A fitted model's guesses for known or invented materials (not simulated directly)

## orthorhombic KSi3AsP2 (space group Pmc2_1)
ML-r²SCAN+rVV10 shifted to the HSE06 gap results
birefringence at 589 nm: 0.4

## CsTbSe2 (space group R-3m)
ML-r²SCAN+rVV10 shifted to the HSE06 gap results
birefringence at 589 nm: 0.12